Predictions of a model fitted to DFT for real and hypothetical materials (not calculations).

[ML-r2SCAN] VPt3 on CdZnTe2(001): interfacial energy per unit area (γ_int) = 0.8 J/m²
[ML-r2SCAN] LuSi/AlGaSb2(110) Schottky contact: interfacial energy per unit area (γ_int) = 0.5 J/m²
[ML-r2SCAN] ZrN on ZnS(001): interfacial energy per unit area (γ_int) = 0.7 J/m²
[ML-r2SCAN] YCu2/CdSe(000-1) Schottky contact: interfacial energy per unit area (γ_int) = -1.4 J/m²
[ML-r2SCAN] HfPd3/AlAs(110) Schottky contact: interfacial energy per unit area (γ_int) = 1.1 J/m²
[ML-r2SCAN] ZrRh3/Ge(111) Schottky contact: interfacial energy per unit area (γ_int) = 0.0 J/m²
[ML-r2SCAN] YPd3/GaSb(001) Schottky contact: interfacial energy per unit area (γ_int) = 0.1 J/m²
[ML-r2SCAN] Sc5Si3/InP(110) Schottky contact: interfacial energy per unit area (γ_int) = -0.8 J/m²
[ML-r2SCAN] Zr3Ga2/InAlAs2(110) Schottky contact: interfacial energy per unit area (γ_int) = 0.0 J/m²
[ML-r2SCAN] Sc3Si5 on AlGaN2(10-10): interfacial energy per unit area (γ_int) = 0.2 J/m²
[ML-r2SCAN] Ni2Si/Cd2SeTe(110) Schottky contact: interfacial energy per unit area (γ_int) = 1.5 J/m²
[ML-r2SCAN] Zr5Si3/CdS(10-10) Schottky contact: interfacial energy per unit area (γ_int) = -0.5 J/m²